Estimated by a model fitted to DFT

{"compound": "α-Al2O3", "system": "nearest-neighbor pair of cadmium replacing an aluminum atom and beryllium in place of one aluminum atom", "method": "surrogate HSE06", "binding energy (attraction positive) for Be_Al(0) + Cd_Al(0) → Be_Al–Cd_Al(0) [eV]": 0.72}
{"compound": "monoclinic Ga2O3", "system": "complex of a zirconium atom occupying a gallium site and an extra, interstitial fluorine atom", "method": "ML-predicted HSE06", "binding energy with the Fermi level at the conduction band's bottom [eV]": 1.01}
{"compound": "wurtzite GaN", "space_group": "P63mc", "system": "Ba_Ga-F_i pair", "method": "ML-HSE06", "association energy for Ba_Ga(+1) + F_i(+1) → Ba_Ga–F_i(+2) [eV]": 0.83}
{"compound": "ferroelectric orthorhombic HfO2", "system": "Lu-on-Hf substitution next to one Si atom in place of a host O atom", "method": "ML-estimated HSE06", "binding energy (positive if they attract) (Lu_Hf(-1) + Si_O(-2) → Lu_Hf–Si_O(-3)) [eV]": -0.34}
{"compound": "wurtzite AlN", "system": "nearest-neighbor pair of an Al vacancy and Fe at an Al site", "method": "ML-HSE06", "binding energy of the complex formed via Fe_Al(0) + v_Al(-2) → Fe_Al–v_Al(-2) [eV]": 0.4}
{"compound": "4H-SiC", "system": "Cl on C's site next to Te on C's site", "method": "ML-predicted HSE06", "fixed-charge binding energy (q = -1) [eV]": 0.43}
{"compound": "2H-WSe2", "system": "first-neighbour pair formed by F on the Se sublattice and one C atom in an interstitial position", "method": "ML-HSE06", "E_B (neutral) [eV]": 1.59}
{"compound": "wurtzite ZnO", "space_group": "P63mc", "system": "single Fe interstitial and substitutional Ca on the Zn site side by side", "method": "estimated HSE06", "binding energy (positive if they attract) (Ca_Zn(0) + Fe_i(+2) → Ca_Zn–Fe_i(+2)) [eV]": 0.18}